Estimates for ideal, clean interfaces

## film of hexagonal NbN(10$\bar{1}$0) on rhombohedral CuAlO$_{2}$(11$\bar{2}$0)
surrogate r2SCAN+rVV10 results
remark: this method failed a lab check: work of separation
work of separation W$_{sep}$: 1.11 J/m2

## film of Cr(111) on Na(110)
surrogate r2SCAN+rVV10 results
work of separation W$_{sep}$: 1.25 J/m2

## film of YIr$_{2}$(111) on PbSb$_{2}$O$_{6}$(11$\bar{2}$0)
surrogate r2SCAN+rVV10 results
remark: this method failed a lab check: work of separation
work of separation W$_{sep}$: 3.67 J/m2

## film of NiB(010) on LaCuO$_{2}$(01$\bar{1}$2)
surrogate r2SCAN+rVV10 results
remark: this method failed a lab check: work of separation
work of separation W$_{sep}$: 1.19 J/m2

## film of NbRh$_{3}$(100) on Ag$_{3}$PS$_{4}$(010)
surrogate r2SCAN+rVV10 results
remark: this method failed a lab check: work of separation
work of separation W$_{sep}$: 2.44 J/m2

## film of BaPd(111) on Ca$_{2}$PI(10$\bar{1}$4)
surrogate r2SCAN+rVV10 results
remark: this method failed a lab check: work of separation
work of separation W$_{sep}$: 0.65 J/m2

## Fm-3m TbAs(100) on I-4 ZnIn2Te4(001)
surrogate r2SCAN+rVV10 results
remark: this method failed a lab check: work of separation
work of separation W$_{sep}$: 0.61 J/m2

## Pm-3m TiRe(110) on Pm-3n W(110)
surrogate r2SCAN+rVV10 results
work of separation W$_{sep}$: 5.73 J/m2

## film of TaRu(111) on RbTbSe$_{2}$(10$\bar{1}$1)
surrogate r2SCAN+rVV10 results
remark: this method failed a lab check: work of separation
work of separation W$_{sep}$: 1.5 J/m2

## Al(111) bonded to rock salt-structured KBr(110)
surrogate r2SCAN+rVV10 results
remark: this method failed a lab check: a work of adhesion's change between two substrates
work of separation W$_{sep}$: 0.32 J/m2

## K2PtCl6(110)/SiGe(110)
surrogate r2SCAN+rVV10 results
work of separation W$_{sep}$: 0.77 J/m2

## film of SrSi$_{6}$N$_{8}$(100) on BP(110)
surrogate r2SCAN+rVV10 results
work of separation W$_{sep}$: 2.08 J/m2